Rough figures, taken from calculations and perturbed at random

| compound | case | theory | E$_{bind}$ for v$_{O}^{1-}$ + v$_{O}^{1-}$ -> (v$_{O}$–v$_{O}$)$^{2-}$ (positive if bound) [eV] |
|---|---|---|---|
| baddeleyite (ZrO$_2$) | (v$_{O}$ + v$_{O}$) complex | approximate HSE06 hybrid DFT | 0.33 |